None of the values below was calculated or measured; each is a machine-learned estimate of what the named method would yield. Some random noise has been added.

For the binding energy (drop in energy from two distant neutral defects to one neutral pair) for the nearest-neighbour pair of Co occupying one In site and Mg at a site normally held by Ga in InGaAs2 (P-4m2), the surrogate HSE06 value is 0.3 eV.
The surrogate HSE06 neutral-pair binding energy (positive when the pair is more stable than its separate neutral parts) for a single Na adatom in the first coordination shell of an adsorbed Zr atom in monolayer WSe2 is about 2.33 eV.
Property: pair binding energy (energy of the isolated neutral defects minus that of the neutral pair); system: the first-neighbour pair formed by substitutional H on the O site and one Cu atom in place of a host La atom in hexagonal La2O3; surrogate HSE06 value: 1.4 eV.
Note on P substituting for O and Hf occupying one Si site side by side in α-quartz SiO2: neutral-pair binding energy (positive when the pair is more stable than its separate neutral parts) with surrogate HSE06 is -0.54 eV.
Note on a defect pair in monolayer MoS2 with a single Ni atom replacing Mo next to one Co atom adsorbed on the sheet: pair binding strength (energy by which the neutral pair lies below its separate neutral constituents) with surrogate HSE06 is 2.9 eV.
Estimated defect-defect binding energy for the 1NN complex of an added N atom on top of the layer with a single Li adatom in monolayer MoTe2 (remark: all defects neutral) (surrogate HSE06): 2.22 eV.
Turning to the nearest-neighbour configuration of substitutional Y on the Ca site and the F monovacancy in fluorite CaF2, the surrogate HSE06 neutral-pair binding energy amounts to -0.82 eV.
For reference, the surrogate HSE06 neutral-pair binding energy for a single S interstitial as a nearest neighbour of an extra Zn atom between lattice sites in zinc-blende GaAs is about 1.2 eV.
